Learned estimates of DFT results for materials that may not exist

Formula, Symmetry, Method, Hole density of states mass [m_e]
Cs2PoCl6, Fm-3m, ML-r2SCAN+rVV10, 8.4